Estimates from a network trained on simulations for possibly hypothetical materials (not calculations)

formula	space group	theory	plasma frequency [eV]
PuAu2Ga	Pnma	ML-r²SCAN	2.25